Estimates for ideal, clean interfaces

With surrogate r2SCAN+rVV10, we obtain for the LaS (100)/PbO (100) interface (remark: this method failed a lab check: work of separation) a work of separation of 0.52 J/m^2. Calculations on Fd-3m ScNi2(111) on P63/mmc Dy(10-11) with surrogate r2SCAN+rVV10 yield a work of separation of 3.22 J/m^2. Calculations on the DyH2 (110)/TaN (10-11) (P-62m) interface with surrogate r2SCAN+rVV10 yield a work of separation of 2.16 J/m^2. Calculations on Pm-3m MgAu(111) on P-3m1 Ta2C(0001) with surrogate r2SCAN+rVV10 yield a work of separation of 3.08 J/m^2. With surrogate r2SCAN+rVV10, we obtain for the ScTaO4 (010)/TeO2 (100) interface a work of separation of 0.66 J/m^2. With surrogate r2SCAN+rVV10, we obtain for the TiRu (100)/Li (100) interface a work of separation of 2.56 J/m^2. With surrogate r2SCAN+rVV10, we obtain for the Ag (110)/RuGa2 (010) interface (remark: this method failed a lab check: work of separation) a work of separation of 2.72 J/m^2. Calculations on the LaCd (111)/Zn (0001) interface with surrogate r2SCAN+rVV10 yield a work of separation of 1.9 J/m^2.